Output of a DFT surrogate for materials that may not exist (not calculations):

ML-r²SCAN gives In3Zr on amorphous ZrO2 (remark: a learned potential made the glass; this method failed a lab check) a gate electrode EWF of 3.9 eV.
ML-r²SCAN predicts that the crystalline Hf3YN4–a-HfO2 interface (remark: a learned potential made the glass; this method failed a lab check) has a gate electrode EWF of 3.4 eV.